Within ML-r2SCAN+rVV10 with HSE06 band edges, monolayer Bi2Te3 on Td-MoTe2 (remark: this method failed a lab check) is found to have an n-type SBH of -0.2 eV.

Within ML-r2SCAN+rVV10, Pb₃SbTe₂(118) in I4/mmm is found to have a work function φ of 4.3 eV.